Surrogate-model predictions

Formula; Theory; Remark; Result
Y3TaO7(110) (C2221) on a Li2Se(111) (Fm-3m) substrate; ML-predicted r²SCAN+rVV10; -; ideal work of separation (W_sep) 0.98 J m⁻²
P63/mmc Ru(0001) on Im-3m Na(111); ML-predicted r²SCAN+rVV10; -; ideal work of separation (W_sep) 1.62 J m⁻²
Ti8C5(0001) (R-3m) on an Ag(100) (Fm-3m) substrate; ML-predicted r²SCAN+rVV10; -; ideal work of separation (W_sep) 3.29 J m⁻²
NbN(100) (Fm-3m) on an IrO2(110) (P42/mnm) substrate; ML-predicted r²SCAN+rVV10; -; ideal work of separation (W_sep) 3.55 J m⁻²
P63/mmc Ti(0001) on F-43m AlAs(110); ML-predicted r²SCAN+rVV10; this method failed a lab check: work of separation; ideal work of separation (W_sep) 2.55 J m⁻²
PtCoO2(0001) (R-3m) on a NbO(110) (Pm-3m) substrate; ML-predicted r²SCAN+rVV10; -; ideal work of separation (W_sep) 4.67 J m⁻²
WSi2(101) (I4/mmm) on a SrPd5(10-10) (P6/mmm) substrate; ML-predicted r²SCAN+rVV10; -; ideal work of separation (W_sep) 3.96 J m⁻²
Zr(0001) on an orthorhombic perovskite-type NaTaO3(010) substrate; ML-predicted r²SCAN+rVV10; this method failed a lab check: a work of adhesion's change between two substrates; separation work 1.39 J m⁻²
TiAl(001) (P4/mmm) on a ZrW2(111) (Fd-3m) substrate; ML-predicted r²SCAN+rVV10; -; ideal work of separation (W_sep) 5.76 J m⁻²
Cd(0001) (P63/mmc) on an Al(100) (Fm-3m) substrate; ML-predicted r²SCAN+rVV10; -; ideal work of separation (W_sep) 1.2 J m⁻²
SiTe2(10-10) (P-3m1) on a MnPd(001) (P4/mmm) substrate; ML-predicted r²SCAN+rVV10; -; ideal work of separation (W_sep) 2.21 J m⁻²
V3B4(001) (Immm) on a ZrSi2(021) (Cmcm) substrate; ML-predicted r²SCAN+rVV10; -; ideal work of separation (W_sep) 4.1 J m⁻²